Estimates, from a fitted model

For each compound: ML-estimated band gap [eV]; ML-estimated Debye temperature [kelvins]; ML-estimated bulk modulus K [GPa]; ML-estimated formation enthalpy [eV atom⁻¹]; ML-estimated thermal conductivity [W/(m K)]
NaBi₂GaO₅ (No. 117) is 2.86 280 58 -1.60 1.58
V₁.₇₈P₀.₂₂O₅ is 2.14 470 79 -2.35 2.88
Be0.98Zn0.02O is 9.85 1200 210 -3.13 110
La1.99Pr0.01Co2Se2O3 is 1.40 280 80 -2.22 2.33
Rb₃Mg₂Cl₇ is 7.44 250 27 -2.29 1.19
La₂Fe(TeO)₂ is 0.98 240 62 -2.35 2.14
BaCrBiS₄ is 1.08 230 40 -1.15 0.74
KLaSnS4 (P21/c) is 2.70 200 25 -1.48 1.06
Cd₃N₂ is 0.41 280 110 0.25 6.5
Na₄Ag₉(CeS₃)₄ is 1.74 220 49 -1.18 0.83
Te₀.₉S₀.₁ is 0.54 150 20 -0.01 1.25
Hf₀.₀₃Si₂.₉₇N₄ is 5.26 950 250 -1.23 47.1
Cs2Cr0.6W0.4O4 is 3.19 180 26 -2.20 1.03
CdK₂SiSe₄ is 2.87 190 23 -1.04 0.82
Cd₀.₉Hg₀.₁Te₀.₉₆Se₀.₀₄ is 1.09 160 41 -0.48 1.41
CoBiS₃ is 0.67 230 44 -0.40 1.58
Cu₂GeSe₀.₉S₂.₁ is 1.47 300 75 -0.36 1.53
VAg(BrO₄)₂ is 2.20 250 30 -0.49 0.99
Zn₀.₉₃Cu₀.₀₇O is 3.02 410 140 -1.73 13.7
Y₀.₂Al₀.₈N is 4.48 700 170 -1.64 5.2
Mg₀.₄Zn₀.₆O is 4.17 490 130 -2.32 17.6
Rb₂TiF₆ is 5.92 250 24 -3.44 1.65
BaLa₃AlO₇ is 5.30 390 120 -3.61 1.76
Li₃AlAs₂ is 1.87 420 44 -0.78 5.7